These calculated values have been blurred a little, so none is exact.

Using approximate DFT (r2SCAN), we find that the upper limit of the migration energy for three-dimensional diffusion for Co migration by the interstitial mechanism in Al2O3 (C2/m, θ-phase, charge 0, unpaired electrons: 1) is 2.33 eV.
Method: approximate DFT (r2SCAN); property: upper limit of the migration energy for three-dimensional diffusion; structure: H migration by the interstitial mechanism in SiC (P63mc, 4H, charge -1); value: 2.70 eV.
Evaluating the upper limit of the migration energy for three-dimensional diffusion for vacancy-assisted diffusion of substitutional zinc on beryllium sites in beryllium oxide (BeO) (No. 186, wurtzite, q=-2) with approximate DFT (r2SCAN) gives about 2.0 eV.
In the approximate DFT (r2SCAN) description of sulfur diffusing interstitially in lithium tantalate (LiTaO3) (No. 161, rhombohedral, q=-2) (remark: In r2SCAN a form with the displaced host atom further from the guest, or the host further rearranged, lies up to 0.3 eV below the lowest compact form; The lowest form's or the saddle's largest moves, in the smaller cell and then in HSE06, add up to over 0.8 Å, so HSE06's value is less sure), the upper limit of the migration energy for three-dimensional diffusion is about 1.4 eV.
Here the upper limit of the migration energy for three-dimensional diffusion for potassium diffusing interstitially in germanium dioxide (GeO2) (No. 136, rutile, q=+1) is given by approximate DFT (r2SCAN) as about 2.16 eV.
Modelling Mn migration by the interstitial mechanism in AlN (P63mc, wurtzite, charge +2, unpaired electrons: 5) with approximate DFT (r2SCAN), one finds that the upper limit of the migration energy for three-dimensional diffusion is 1.38 eV.
The short answer is that the approximate DFT (r2SCAN) Em in the (0 1 0) plane (upper bound) for antimony diffusing interstitially in HZO (HfZrO4) (No. 7, ordered ferroelectric, q=-1) (remark: In r2SCAN a form with the displaced host atom further from the guest, or the host further rearranged, lies up to 0.4 eV below the lowest compact form) is about 1.36 eV.
